Task: estimate the ML-r²SCAN result for Ir6RhLa5 (C2/m).
Answer: electrical resistivity times electron mean free path (ρ·λ) for transport along the best axis 26.7 ×10⁻¹⁶ Ω m²

Q: What does ML-r²SCAN give for CeIr<sub>3</sub>B<sub>2</sub> (cerium iridium boride) (P6/mmm, no. 191)?
A: The electrical resistivity times electron mean free path (ρ·λ) for transport along the best axis is 10.8 ×10⁻¹⁶ Ω m².

Q: What does ML-r²SCAN give for the Zr-Sn-Zn compound Zr<sub>5</sub>SnZn<sub>4</sub> (P4/mmm, no. 123)?
A: The electrical resistivity times electron mean free path (ρ·λ) for transport along the best axis is 21.6 ×10⁻¹⁶ Ω m².

Task: estimate the ML-r²SCAN result for Cu<sub>4</sub>Ru<sub>5</sub>Si (copper ruthenium silicide) (C2/m, no. 12).
Answer: electrical resistivity times electron mean free path (ρ·λ) for transport along the best axis 7.0 ×10⁻¹⁶ Ω m²

Q: What does ML-r²SCAN give for the Ca-Ni-Al compound Ca<sub>3</sub>Ni<sub>2</sub>Al<sub>7</sub> (P4bm, no. 100)?
A: The electrical resistivity times electron mean free path (ρ·λ) for transport along the best axis is 12.7 ×10⁻¹⁶ Ω m².

Task: estimate the ML-r²SCAN result for the Y-Hg compound YHg<sub>2</sub> (P6/mmm, no. 191).
Answer: electrical resistivity times electron mean free path (ρ·λ) for transport along the best axis 8.7 ×10⁻¹⁶ Ω m²

Q: What does ML-r²SCAN give for the La-Sc-Pd compound LaSc<sub>3</sub>Pd<sub>2</sub> (Pmc2<sub>1</sub>, no. 26)?
A: The electrical resistivity times electron mean free path (ρ·λ) for transport along the best axis is 18.3 ×10⁻¹⁶ Ω m².

Q: What does ML-r²SCAN give for NdCuP (neodymium copper phosphide) (P6<sub>3</sub>/mmc, no. 194)?
A: The electrical resistivity times electron mean free path (ρ·λ) for transport along the best axis is 15.9 ×10⁻¹⁶ Ω m².

Q: What does ML-r²SCAN give for Lu<sub>2</sub>Fe<sub>5</sub>B<sub>4</sub> (lutetium iron boride) (Fmmm, no. 69)?
A: The electrical resistivity times electron mean free path (ρ·λ) for transport along the best axis is 18.1 ×10⁻¹⁶ Ω m².

Task: estimate the ML-r²SCAN result for GdPdGe (gadolinium palladium germanide) (Pmmn, no. 59).
Answer: electrical resistivity times electron mean free path (ρ·λ) for transport along the best axis 22.1 ×10⁻¹⁶ Ω m²

Q: What does ML-r²SCAN give for Mo4Ru3Si (Pmm2)?
A: The electrical resistivity times electron mean free path (ρ·λ) for transport along the best axis is 8.2 ×10⁻¹⁶ Ω m².

Task: estimate the ML-r²SCAN+rVV10 result for Sc<sub>5</sub>Ge<sub>4</sub>Se (P-3m1, no. 164).
Answer: electrical resistivity times electron mean free path (ρ·λ) for transport along the best axis 19.9 ×10⁻¹⁶ Ω m²

Q: What does ML-r²SCAN give for the Pt-Au-Zn compound Pt<sub>2</sub>Au<sub>3</sub>Zn<sub>2</sub> (C2/m, no. 12)?
A: The electrical resistivity times electron mean free path (ρ·λ) for transport along the best axis is 9.6 ×10⁻¹⁶ Ω m².

Q: What does ML-r²SCAN+rVV10 give for In4Bi5Te6S (P21/m)?
A: The electrical resistivity times electron mean free path (ρ·λ) for transport along the best axis is 35.0 ×10⁻¹⁶ Ω m².

Q: What does ML-r²SCAN give for the La-Ir-Ga compound La<sub>2</sub>IrGa (P2<sub>1</sub>/m, no. 11)?
A: The electrical resistivity times electron mean free path (ρ·λ) for transport along the best axis is 14.6 ×10⁻¹⁶ Ω m².

Q: What does ML-r²SCAN give for TiV<sub>2</sub>Si<sub>2</sub> (titanium vanadium silicide) (Cmcm, no. 63)?
A: The electrical resistivity times electron mean free path (ρ·λ) for transport along the best axis is 18.0 ×10⁻¹⁶ Ω m².

Task: estimate the ML-r²SCAN result for LaOGa (Pnma, no. 62).
Answer: electrical resistivity times electron mean free path (ρ·λ) for transport along the best axis 40.1 ×10⁻¹⁶ Ω m²

Q: What does ML-r²SCAN give for the Ca-La-Ag compound CaLa<sub>2</sub>Ag<sub>3</sub> (P4/mmm, no. 123)?
A: The electrical resistivity times electron mean free path (ρ·λ) for transport along the best axis is 12.5 ×10⁻¹⁶ Ω m².

Q: What does ML-r²SCAN give for Hf2MnCu (P4/mmm)?
A: The electrical resistivity times electron mean free path (ρ·λ) for transport along the best axis is 9.4 ×10⁻¹⁶ Ω m².

Q: What does ML-r²SCAN give for the Y-Ru-Zr compound Y<sub>2</sub>Ru<sub>3</sub>Zr (R-3m, no. 166)?
A: The electrical resistivity times electron mean free path (ρ·λ) for transport along the best axis is 13.0 ×10⁻¹⁶ Ω m².

Task: estimate the ML-r²SCAN result for the V-Co-Zn compound VCo<sub>4</sub>Zn (C2/m, no. 12).
Answer: electrical resistivity times electron mean free path (ρ·λ) for transport along the best axis 9.4 ×10⁻¹⁶ Ω m²

Task: estimate the ML-r²SCAN result for CeMn2B6 (Immm, No. 71).
Answer: electrical resistivity times electron mean free path (ρ·λ) for transport along the best axis 21.4 ×10⁻¹⁶ Ω m²

Task: estimate the ML-r²SCAN result for Cr<sub>2</sub>Zn<sub>2</sub>Si<sub>7</sub> (chromium zinc silicide) (C2/m, no. 12).
Answer: electrical resistivity times electron mean free path (ρ·λ) for transport along the best axis 33.1 ×10⁻¹⁶ Ω m²

Task: estimate the ML-r²SCAN result for the Sr-Cd-In-Pd compound Sr<sub>5</sub>Cd<sub>3</sub>In<sub>8</sub>Pd<sub>4</sub> (P-6m2, no. 187).
Answer: electrical resistivity times electron mean free path (ρ·λ) for transport along the best axis 16.0 ×10⁻¹⁶ Ω m²

Q: What does ML-r²SCAN give for the Nb-Pd-Au compound NbPdAu (Imm2, no. 44)?
A: The electrical resistivity times electron mean free path (ρ·λ) for transport along the best axis is 6.54 ×10⁻¹⁶ Ω m².

Q: What does ML-r²SCAN give for CaCo<sub>2</sub>Cu<sub>3</sub>Sb<sub>6</sub> (calcium cobalt copper antimonide) (Cmcm, no. 63)?
A: The electrical resistivity times electron mean free path (ρ·λ) for transport along the best axis is 17.3 ×10⁻¹⁶ Ω m².

Task: estimate the ML-r²SCAN result for ThTa2MnCr3Fe (P3m1).
Answer: electrical resistivity times electron mean free path (ρ·λ) for transport along the best axis 17.6 ×10⁻¹⁶ Ω m²

Task: estimate the ML-r²SCAN result for La<sub>6</sub>Pt<sub>2</sub>Si (lanthanum platinum silicide) (Immm, no. 71).
Answer: electrical resistivity times electron mean free path (ρ·λ) for transport along the best axis 29.2 ×10⁻¹⁶ Ω m²

Q: What does ML-r²SCAN give for YSc<sub>2</sub>Ga<sub>11</sub>Ir<sub>2</sub>Rh<sub>2</sub> (I4<sub>1</sub>/amd, no. 141)?
A: The electrical resistivity times electron mean free path (ρ·λ) for transport along the best axis is 15.8 ×10⁻¹⁶ Ω m².

Q: What does ML-r²SCAN give for the Ba-Sr-Ca-In compound BaSrCaIn<sub>6</sub> (P6/mmm, no. 191)?
A: The electrical resistivity times electron mean free path (ρ·λ) for transport along the best axis is 18.2 ×10⁻¹⁶ Ω m².

Task: estimate the ML-r²SCAN result for the Fe-Cu compound Fe<sub>3</sub>Cu<sub>4</sub> (I4/mmm, no. 139).
Answer: electrical resistivity times electron mean free path (ρ·λ) for transport along the best axis 7.7 ×10⁻¹⁶ Ω m²

Task: estimate the ML-r²SCAN result for BV<sub>4</sub>N<sub>3</sub> (P6<sub>3</sub>/mmc, no. 194).
Answer: electrical resistivity times electron mean free path (ρ·λ) for transport along the best axis 13.6 ×10⁻¹⁶ Ω m²